Estimates, from a fitted model

# ML-estimated band gap [eV]; ML-estimated rigidity modulus [GPa]; ML-estimated coefficient of thermal conductivity [W/(cm K)]
Cr2Te0.99Se0.01O6 | 2.57, 115, 0.181
Mg2SrP2 | 2.09, 42.2, 0.069
Ag0.18Cr0.25Yb0.75Se2 | 0.53, 24.0, 0.0081
Sr2CoCuSO3 | 1.46, 45.5, 0.0247
TmAlPbO4 | 3.59, 55, 0.0213
AlCdCuSe3 | 2.14, 22.4, 0.0142
Cu2AsH12C4Br5 | 2.85, 5.3, 0.0133
BeSb | 0.67, 53, 0.148
SmS2IO8 | 4.08, 21.0, 0.0154
Nb0.07Sn0.93S2 | 1.90, 20.8, 0.0317
OsK2I6 | 1.32, 5.4, 0.0058
P0.95As0.05Br5 [Pbcm, No. 57] | 2.47, 4.67, 0.0083
KLiMoO4 | 4.43, 13.7, 0.0195
FeGa2.9Al0.1 | 0.41, 70, 0.0344
TlBiTe2S6 | 1.35, 14.4, 0.0063
RbTeH3Se2O8 | 4.03, 13.1, 0.0094
Rb3Se16P4Ag9 | 1.98, 10.9, 0.00319
Cu0.5K1.5CdGeS4 | 2.47, 14.5, 0.0090
Tl3AsBr6 | 2.34, 7.3, 0.00294
Al1.22Ga0.78O3 [C2/m] | 6.02, 101, 0.124
Ba2AgIO6 | 2.32, 30.8, 0.0121
HgSrSeO | 1.79, 20.9, 0.0124
TbLiP2S6 | 2.79, 18.6, 0.0111
Rb0.97Ag0.03YTe2O6 | 3.49, 20.1, 0.0119
SiSnO4 | 4.93, 78, 0.196
Er0.4Gd0.6Ni0.96Sb | 0.18, 56, 0.0254
Sb0.39Bi0.61SeF | 1.34, 16.1, 0.0091
Zn6DyNaGe3S14 | 2.93, 22.1, 0.0139
GeTe0.9Se0.1 | 0.65, 20.2, 0.0126
NaAl0.98B0.02CO5H2 | 6.79, 30.8, 0.0196
ZnYSbO | 1.13, 27.9, 0.0241
Ba3Pr0.06Gd0.94InS6 | 2.92, 26.3, 0.0083